- Ca1 Ge2 Pd4 Zn1 (space group R-3m): ML-DFT (r2SCAN) interband ε2 (1.5 eV) 13
- Ga1 Pt5 Ti6 (space group C2/m): ML-DFT (r2SCAN) interband ε2 (1.5 eV) 30